Machine-learning estimates, not calculations

With ML-estimated HSE06 hybrid DFT, we obtain for the phosphorus-carbon pair (P_Te–C_i) in CdTe a complex binding energy (positive = bound) for neutral pair from neutral constituents of 1.17 eV.